Learned estimates of DFT results for possibly hypothetical materials

ML-hybrid DFT (HSE06) run on Br1 Cl2 Gd2 I1 in P2_1 finished: clamped-ion dielectric permittivity ε(∞) = 6.10
ML-DFT (r2SCAN) run on Ge1 Li2 O3 in Cmc2_1 finished: high-frequency dielectric constant ε_∞ (r2SCAN) = 2.87
ML-hybrid DFT (HSE06) run on As3 Cs1 Th2 in P-6m2 finished: clamped-ion dielectric permittivity ε(∞) = 9.5
ML-hybrid DFT (HSE06) run on Al1 P4 Rb1 Si1 Zn2 in Cc finished: clamped-ion dielectric permittivity ε(∞) = 7.52